Machine-learning estimates, not calculations

According to surrogate r2SCAN+rVV10, brownmillerite-type Ca₂Al₂O₅ (010) covered by cubic Sr₃SnO (110) (remark: this method failed a lab check: work of separation) has a work of separation of 1.1 J/m².